Estimated by a model fitted to DFT

- film of trigonal TiSe2 (0001) on fcc Pd (100): surrogate r²SCAN+rVV10 work of separation 1.7 J/m²